Calculated results with some random noise added

When a V_Si vacancy beside P replacing a C atom in 4H-SiC (P63mc) is calculated with approximate HSE06 (remark: P_C–v_Si can rearrange into a lower defect; v_Si can rearrange into a lower defect), the complex binding energy for total charge -2 is 3.98 eV.
We ran approximate HSE06 on substitutional Cl on the O sublattice next to Y at an Al site in alpha-Al2O3 (R-3c) and found that its energy released by the reaction Cl_O(+1) + Y_Al(+1) → Cl_O–Y_Al(+2) is 0.73 eV.
When the Zr_Y substitutional defect with Ca occupying one Y site as its nearest neighbour in bixbyite Y2O3 is calculated with approximate HSE06, the pair binding energy (Ca_Y(-1) + Zr_Y(+1) → Ca_Y–Zr_Y(0)) is 0.83 eV.
We ran approximate HSE06 on a vacant N site paired with Mg occupying one B site at nearest-neighbour distance in h-BN (P63/mmc) (remark: at or just beyond a band edge in HSE06) and found that its +2/+1 transition level relative to the CBM (downward) is 5.45 eV.
When interstitial hydrogen diffusion in CaF2 (Fm-3m) (fluorite-type, charge +1) is calculated with approximate r2SCAN, the migration barrier (in all three dimensions) is 0.93 eV.
When one Mg atom in place of a host Zr atom paired with Al at a site normally held by Zr at nearest-neighbour distance in monoclinic ZrO2 is calculated with approximate HSE06, the binding energy of the pair in charge state -3 is -0.28 eV.
We ran approximate r2SCAN on Fe in interstitial configuration carrying total charge +3 in hafnon, HfSiO4 (unpaired electrons: 5) and found that its kinetic barrier to long-range diffusion (along [0 0 1]) is 0.56 eV.
When Be on Al's site next to C on N's site in wurtzite AlN is calculated with approximate HSE06, the 0/-1 level relative to the VBM is 1.43 eV.
We ran approximate HSE06 on a nearest-neighbor pair of N substituting for Se and N in place of one Se atom in bulk 2H-WSe2 (remark: N_Se–N_Se(-2) has its parts in two layers) and found that its binding energy (positive if they attract) (N_Se(-1) + N_Se(-1) → N_Se–N_Se(-2)) is -0.42 eV.
When the N_O substitutional defect immediately neighbouring N substituting for O in Hf0.5Zr0.5O2 in hafnia's polar orthorhombic form, with Hf and Zr in alternate (001) planes is calculated with approximate HSE06, the energy of the +1/-2 transition below the conduction band bottom is 2.86 eV.
We ran approximate HSE06 on Al at a La site paired with an O atom at an interstitial site in hexagonal La2O3 and found that its position of the +1/0 level above the VBM is 0.94 eV.
When a H_i interstitial beside Sn on the Zn site in wurtzite ZnO (P63mc) is calculated with approximate HSE06 (remark: Sn_Zn–H_i(+3) is lower with its parts further apart), the thermodynamic charge transition level (+3/+1) from the valence band is 1.25 eV.
We ran approximate HSE06 on Zn on the Si sublattice immediately neighbouring one Ni atom in an interstitial position in diamond cubic Si (Fd-3m) (remark: at or just beyond a band edge in HSE06) and found that its E(-1/-2) − E_VBM is 0.76 eV.
When Br_i, q = +1 in SiO2 (P3221) (α-quartz) is calculated with approximate HSE06, the kinetic barrier to long-range diffusion (along [0 0 1]) is 0.62 eV.
We ran approximate r2SCAN on Re_Rh with a neighbouring V_Rh in fcc Rh and found that its activation energy for migration (in all three dimensions) is 2.12 eV.
When the 0 state of W interstitial in Ge (diamond-cubic) is calculated with approximate r2SCAN (remark: At the highest saddle the closed shell isn't the lowest electronic state; If the spin changes on the way, to 2 unpaired electrons, the barrier in r2SCAN in the smaller cell could be as low as 0.76 eV; If the spin changes on the way, to 4 unpaired electrons, the barrier in r2SCAN in the smaller cell could be as low as 0.84 eV), the migration barrier (in all three dimensions) is 1.33 eV.
We ran approximate HSE06 on B on Mg's site next to Ti on Mg's site in rock-salt MgO (remark: B_Mg–Ti_Mg can rearrange into a lower defect) and found that its binding energy, neutral complex from neutral partners is 0.02 eV.
When Al on the Ga sublattice as a nearest neighbour of the Li_Zn substitutional defect in crystalline InGaZnO4, with Ga and Zn ordered in rows is calculated with approximate HSE06, the energy released by the reaction Al_Ga(0) + Li_Zn(+1) → Al_Ga–Li_Zn(+1) is -0.72 eV.
We ran approximate HSE06 on the Si_Sb-H_i pair in zinc-blende GaSb (F-43m) and found that its binding energy (positive if they attract) (between neutral defects) is 1.38 eV.
When Si_int(0) in wurtzite BeO is calculated with approximate r2SCAN (remark: The test that the top is a first-order saddle didn't settle), the migration barrier (within the (0 0 1) plane) is 0.3 eV.
When In_Ti + V_Ti complex in hcp Ti is calculated with approximate r2SCAN, the migration barrier (within the (0 0 1) plane) is 0.67 eV.
When Al on Ti's site next to Y on Ti's site in anatase TiO2 (I41/amd) is calculated with approximate HSE06 (remark: the host may rearrange around Al_Ti–Y_Ti(+1); a lower state of Al_Ti–Y_Ti(+1) may be missing; the host may rearrange around Y_Ti(+1)), the complex binding energy for total charge +1 is 0.7 eV.
When an As_N substitution next to a S_N substitution in wurtzite GaN is calculated with approximate HSE06, the binding energy with pair and constituents neutral is 0.02 eV.
When mobile interstitial Li in the +1 charge state in Ga2O3 (C2/m) (β-phase) is calculated with approximate r2SCAN, the migration enthalpy (along [0 1 0]) is 0.11 eV.
When substitutional Mg on the Hf site and a single Mg atom replacing Hf on neighbouring sites in ferroelectric orthorhombic HfO2 is calculated with approximate HSE06 (remark: the host may rearrange around Mg_Hf–Mg_Hf(0)), the 0/-2 level below the conduction band minimum is 5.25 eV.
When B on Si's site next to Si on N's site in β-Si3N4 is calculated with approximate HSE06 (remark: B_Si–Si_N(0) can rearrange into a lower defect; B_Si–Si_N(-2) can rearrange into a lower defect; B_Si–Si_N can rearrange into a lower defect), the thermodynamic 0/-2 level above the valence band is 3.62 eV.
We ran approximate HSE06 on an In vacancy beside Mo on the In site in bixbyite In2O3 (remark: at or just beyond a band edge in HSE06) and found that its ε(0/-1) above the valence band maximum is 2.5 eV.
We ran approximate HSE06 on Nb on Sn's site next to a vacancy of O in rutile SnO2 and found that its binding energy (positive if they attract) (Nb_Sn(+1) + v_O(0) → Nb_Sn–v_O(+1)) is -0.51 eV.
When migration of interstitial Hf in LaAlO3 (R-3c) (rhombohedral, charge +4) is calculated with approximate r2SCAN (remark: In r2SCAN a form with the displaced host atom further from the guest, or the host further rearranged, lies up to 0.5 eV below the lowest compact form), the migration barrier (in all three dimensions) is 3.13 eV.
We ran approximate HSE06 on an empty Zn lattice site paired with Li at a site normally held by Zn at nearest-neighbour distance in cubic ZnSe (remark: Li_Zn–v_Zn can rearrange into a lower defect) and found that its ε(-1/-2) − E_V is 1 eV.
When the Ag_Zn-Na_Zn pair in zinc-blende ZnS (F-43m) is calculated with approximate HSE06, the binding energy, neutral complex from neutral partners is 1.23 eV.
We ran approximate HSE06 on the nearest-neighbour pair of a single I atom replacing Te and a vacant Cd site in zinc-blende CdTe and found that its binding energy with the Fermi level at the valence band's top is 0.3 eV.